{"compound": "lanthanum scandate/K0.5Ag0.5Ta0.75Sb0.25O3 on YSc0.25In0.75O3(001)", "method": "an ML model of a dielectric-dependent hybrid with spin–orbit coupling", "remark": "this method failed a lab check", "conduction band lineup (K0.5Ag0.5Ta0.75Sb0.25O3 measured from LaScO3) [eV]": -2.4}